Estimates for ideal, clean interfaces

Pm-3n Nb3Au(110) on P4/mbm Mo3B2(110)
functional: ML-estimated r2SCAN+rVV10
interfacial work of separation: 5.56 J/m^2

magnesium(0001) [P6₃/mmc] covered by niobium-tin(100) [Pm3̄n]
functional: ML-estimated r2SCAN+rVV10
interfacial work of separation: 2.06 J/m^2

P-62m TaN(11-20) on Fd-3m ZnGa2O4(100)
functional: ML-estimated r2SCAN+rVV10
remark: this method failed a lab check: work of separation
interfacial work of separation: 1.6 J/m^2

Pm-3m MgPd(110) on Pm-3n V3Si(110)
functional: ML-estimated r2SCAN+rVV10
interfacial work of separation: 3.03 J/m^2

CsS(101) [Immm] covered by cadmium bromide (0001) [P6₃mc] [4H polytype]
functional: ML-estimated r2SCAN+rVV10
interfacial work of separation: 0.19 J/m^2

P42/mnm RuO2(100) on P4/mmm NbRu(101)
functional: ML-estimated r2SCAN+rVV10
interfacial work of separation: 4.7 J/m^2

rubidium selenide (110) [Fm3̄m] covered by ZrRu(110) [Pm3̄m]
functional: ML-estimated r2SCAN+rVV10
remark: this method failed a lab check: work of separation
interfacial work of separation: 0.99 J/m^2

barium orthovanadate (0001) [R3̄m] covered by aluminum arsenate (0001) [P3₁21]
functional: ML-estimated r2SCAN+rVV10
interfacial work of separation: 1.33 J/m^2

zinc aluminate (100) [Fd3̄m] covered by Zr₃Si(100) [P4₂/n]
functional: ML-estimated r2SCAN+rVV10
remark: this method failed a lab check: work of separation
interfacial work of separation: 3.47 J/m^2

zinc fluoride (110)/cobalt(0001) interface
functional: ML-estimated r2SCAN+rVV10
remark: this method failed a lab check: a work of adhesion's change between two substrates
interfacial work of separation: 0.73 J/m^2

V₃S(110) [I4̄2m] covered by TaNi₂(001) [I4/mmm]
functional: ML-estimated r2SCAN+rVV10
interfacial work of separation: 4.42 J/m^2

lutetium phosphate (100) [I4₁/amd] covered by CoPt(100) [P4/mmm]
functional: ML-estimated r2SCAN+rVV10
remark: this method failed a lab check: work of separation
interfacial work of separation: 0.74 J/m^2

SrCaSi(001) [Pnma] covered by PdCoO₂(011̄5) [R3̄m]
functional: ML-estimated r2SCAN+rVV10
remark: this method failed a lab check: work of separation
interfacial work of separation: 2.57 J/m^2

RbLaSe₂(101̄4) [R3̄m] covered by copper dialuminide (110) [I4/mcm]
functional: ML-estimated r2SCAN+rVV10
remark: this method failed a lab check: work of separation
interfacial work of separation: 0.85 J/m^2

barium hydride bromide (001) [P4/nmm] covered by lithium fluoride (100) [Fm3̄m]
functional: ML-estimated r2SCAN+rVV10
interfacial work of separation: 0.21 J/m^2

silicon(100) [Fd3̄m] covered by KSmS₂(101̄4) [R3̄m]
functional: ML-estimated r2SCAN+rVV10
interfacial work of separation: 0.95 J/m^2

pentatitanium trisilicide (101̄1) [P6₃/mcm] covered by YIr₂(110) [Fd3̄m]
functional: ML-estimated r2SCAN+rVV10
interfacial work of separation: 4.91 J/m^2

Fm-3m Co2MnAl(100) on C2/m CuAl(001)
functional: ML-estimated r2SCAN+rVV10
interfacial work of separation: 4.08 J/m^2

diiridium phosphide (100) [Fm3̄m] covered by NdPt₂(100) [Fd3̄m]
functional: ML-estimated r2SCAN+rVV10
interfacial work of separation: 4.28 J/m^2

Im-3m Ta(110) on P42/nmc ZrO2(001)
functional: ML-estimated r2SCAN+rVV10
remark: this method failed a lab check: work of separation
interfacial work of separation: 2.59 J/m^2

MgAg(110) [Pm3̄m] covered by divanadium carbide (010) [Pbcn]
functional: ML-estimated r2SCAN+rVV10
interfacial work of separation: 2.66 J/m^2

I4/mmm BaO2(001) on P4/nmm WO3(001)
functional: ML-estimated r2SCAN+rVV10
interfacial work of separation: 0.41 J/m^2

Pm-3m YAg(100) on I-42m Zr3GeO8(001)
functional: ML-estimated r2SCAN+rVV10
remark: this method failed a lab check: work of separation
interfacial work of separation: 3.97 J/m^2

R3m Ga3PO7(11-20) on I4/mmm OsAl2(001)
functional: ML-estimated r2SCAN+rVV10
interfacial work of separation: 2.72 J/m^2

chromium triiodide (0001) [R3̄] covered by LiPb(101̄1) [R3̄m]
functional: ML-estimated r2SCAN+rVV10
remark: this method failed a lab check: work of separation
interfacial work of separation: 0.69 J/m^2

zinc sulfide (0001)A [P6₃mc] covered by CuMnAs(100) [P4/nmm]
functional: ML-estimated r2SCAN+rVV10
remark: this method failed a lab check: work of separation
interfacial work of separation: 1.35 J/m^2

strontium sulfide (100) [Fm3̄m] covered by magnesium sulfide (100) [Fm3̄m]
functional: ML-estimated r2SCAN+rVV10
interfacial work of separation: 0.42 J/m^2

gallium phosphide (111)B [F4̄3m] covered by gallium arsenide (111)A [F4̄3m]
functional: ML-estimated r2SCAN+rVV10
interfacial work of separation: 2.51 J/m^2

I41/amd YSi2(101) on Pnma BaH2(100)
functional: ML-estimated r2SCAN+rVV10
remark: this method failed a lab check: work of separation
interfacial work of separation: 1.22 J/m^2

R-3m KLaO2(10-14) on Cmc21 K2S3(010)
functional: ML-estimated r2SCAN+rVV10
interfacial work of separation: 0.6 J/m^2

dysprosium dihydride (111) [Fm3̄m] covered by palladium(110) [Fm3̄m]
functional: ML-estimated r2SCAN+rVV10
interfacial work of separation: 3.24 J/m^2

strontium orthovanadate (011̄2) [R3̄m] covered by YGa₂(101̄1) [P6/mmm]
functional: ML-estimated r2SCAN+rVV10
remark: this method failed a lab check: work of separation
interfacial work of separation: 1.04 J/m^2